Estimates for ideal, clean interfaces

Calculations on IrO2(101) (rutile type) with an Ir(111) overlayer with ML-predicted r²SCAN+rVV10 (remark: this method has passed no lab check, and failed one on pairs that react) yield a reversible work per unit area to separate the interface into two free surfaces of 2.78 J/m².
Calculations on AuSn(10-11) (P6_3/mmc) on top of SrCaGe(001) (Pnma) with ML-predicted r²SCAN+rVV10 (remark: this method failed a lab check: work of separation) yield a work per unit area to separate the interface into two free surfaces of 1.64 J/m².
With ML-predicted r²SCAN+rVV10, we obtain for LaCd(111) (Pm-3m) on top of Gd2BiO2(001) (I4/mmm) a work per unit area to separate the interface into two free surfaces of 2.41 J/m².
Calculations on Mg(10-11) (P6_3/mmc) on top of MgGeAs2(100) (I-42d) with ML-predicted r²SCAN+rVV10 (remark: this method failed a lab check: work of separation) yield a work per unit area to separate the interface into two free surfaces of 1.36 J/m².
Calculations on AgCoO2(0001) (P6_3/mmc) on top of C(100) (Fd-3m) with ML-predicted r²SCAN+rVV10 yield a work per unit area to separate the interface into two free surfaces of 2.33 J/m².
Calculations on Mo2B(101) (I4/mcm) on top of ZrRh3(100) (Pm-3m) with ML-predicted r²SCAN+rVV10 yield a work per unit area to separate the interface into two free surfaces of 5.44 J/m².
With ML-predicted r²SCAN+rVV10, we obtain for R32 Ni3Se2(10-11) on I4/mcm Ba3TiS5(001) (remark: this method failed a lab check: work of separation) a work per unit area to separate the interface into two free surfaces of 0.86 J/m².
With ML-predicted r²SCAN+rVV10, we obtain for LaInO3(010) (orthorhombic perovskite type) with an AgMg(110) overlayer (remark: this method failed a lab check: a work of adhesion's change between two substrates) a reversible work per unit area to separate the interface into two free surfaces of 2.57 J/m².
Calculations on In(101) (I4/mmm) on top of Sr2Ta2O7(010) (Cmcm) with ML-predicted r²SCAN+rVV10 (remark: this method failed a lab check: work of separation) yield a work per unit area to separate the interface into two free surfaces of 0.48 J/m².
With ML-predicted r²SCAN+rVV10, we obtain for Rh2P(100) (Fm-3m) on top of LiC(011) (Immm) (remark: this method failed a lab check: work of separation) a work per unit area to separate the interface into two free surfaces of 2.44 J/m².
With ML-predicted r²SCAN+rVV10, we obtain for P63/mmc Ti(0001) on Pm-3m Sr3BiN(110) (remark: this method failed a lab check: work of separation) a work per unit area to separate the interface into two free surfaces of 1.19 J/m².
Calculations on HfB2(11-20) (P6/mmm) on top of TmTl(111) (Pm-3m) with ML-predicted r²SCAN+rVV10 yield a work per unit area to separate the interface into two free surfaces of 2.85 J/m².
Calculations on Ru2B3(10-11) (P6_3/mmc) on top of Ta(110) (Im-3m) with ML-predicted r²SCAN+rVV10 yield a work per unit area to separate the interface into two free surfaces of 5.9 J/m².
With ML-predicted r²SCAN+rVV10, we obtain for Yb(110) (Fm-3m) on top of Nb3B2(100) (P4/mbm) a work per unit area to separate the interface into two free surfaces of 2.22 J/m².
With ML-predicted r²SCAN+rVV10, we obtain for NbAs(101) (I4_1md) on top of ZrTe(11-20) (P-6m2) a work per unit area to separate the interface into two free surfaces of 1.85 J/m².
With ML-predicted r²SCAN+rVV10, we obtain for Pm-3m YbIn(110) on Pbcn CaNb2O6(100) (remark: this method failed a lab check: work of separation) a work per unit area to separate the interface into two free surfaces of 1.75 J/m².